B2 NdCd(100)/calcium ferrite-type SrIn2O4(100) by ML-r2SCAN+rVV10 with HSE06 band edges (remark: this method failed a lab check; 4f levels left out) => electron injection barrier -0.40 eV
triclinic YbZn3As2H22C12I4 (P-1) by ML-r2SCAN+rVV10 => formation energy -0.22 eV per atom
tetragonal Ga2SiTe (I-42d), Sb replacing Te by an ML model of the study of a defect (r2SCAN, against HSE06's band edges) (remark: further charges may be stable) => energy of formation of the defect with the Fermi energy at the gap centre, in the growth limit that favours it -0.02 eV
monoclinic Zr3MnCdS8 (C2/m), Br replacing S by ML-r2SCAN+rVV10 with HSE06 band edges (remark: further charges may be stable) => charge-state transition level (-/0) referenced to the VBM 1.78 eV
Li3ScAt6 (C2/m) by ML-HSE06 hybrid DFT => predicted E_g 2.76 eV
hexagonal Cs4Na4InSnPd10 (P6/m), (11-21) slab by ML-r2SCAN meta-GGA => electron work function 2.48 eV
hexagonal C(0001) grown on cubic Pd3Sn(111) by ML-r2SCAN+rVV10 (remark: this method failed a lab check) => work of separation per unit area 0.49 J m-2
RuAl(110)–Sr-terminated SrHfO3(010) interface by ML-r2SCAN+rVV10 with HSE06 band edges => electron injection barrier 2.39 eV
amorphous Si89Ti11 oxynitride with 12% N by an ML model of a learned potential => density 2.39 g cm⁻³
rhombohedral Ta2Mo2O11 (R-3m), neutral Mo vacancy, Mo-rich limit by ML-r2SCAN+rVV10 => energy of formation 12.05 eV
La2DyAlTe6 (P-1) by ML-r2SCAN meta-GGA => electronic dielectric permittivity ε_el (r2SCAN meta-GGA) 8.6
Re(0001) on ZnO(10−10) (wurtzite structure) by ML-r2SCAN+rVV10 (remark: this method failed a lab check) => interface separation energy 1.92 J m-2
hexagonal NaYZrS4 (P-62c) by ML-HSE06 hybrid DFT => electronic contribution to the dielectric constant 5.40
cubic PtSn6Ti2O9 (Fm-3m) by ML-r2SCAN meta-GGA => electronic contribution to the dielectric constant 9.0
monolayer α-In2Se3 (octahedral In down) on TaSe2 by ML-r2SCAN+rVV10 with HSE06 band edges (remark: this method failed a lab check) => electron injection barrier 0.25 eV
rhombohedral ordered GeSe0.2S0.8 (R3m), H interstitial by an ML model of the study of a defect (r2SCAN, against HSE06's band edges) (remark: further charges may be stable) => energy of formation of the defect with the Fermi energy at the gap centre, in the growth limit that favours it 1.34 eV
monoclinic Cu2HfTe2Se (C2/m), H interstitial by ML-r2SCAN with HSE06 band edges (remark: further charges may be stable) => charge-state transition level (-/0) referenced to the VBM 0.31 eV
orthorhombic germanium diphosphide (GeP2) (Pbam), C replacing P by ML-r2SCAN+rVV10 with HSE06 band edges (remark: further charges may be stable) => charge-state transition level (-/0) referenced to the VBM 0.68 eV
monoclinic Y6Br7 (C2/m) by ML-r2SCAN+rVV10 => predicted E_g 0.25 eV
monoclinic Ca10Hf6Ge9O40 (P2) by ML-PBEsol+U (remark: without LO-TO splitting) => top zone-centre optical mode 862 cm^-1
P-6m2 NbN(10-10) on F-43m BP(110) by ML-r2SCAN+rVV10 (remark: this method failed a lab check) => work of separation per unit area 1.52 J m-2
tetragonal Rh2HfAl (I4/mmm) by ML-r2SCAN meta-GGA => plasma energy ħω_p 4.88 eV
monoclinic BiLa3S6 (P2_1/m), (001) slab by ML-r2SCAN meta-GGA => specific surface energy 0.52 J m-2
AuGeP2 (I-42d) by ML-r2SCAN meta-GGA => plasma energy ħω_p 3.91 eV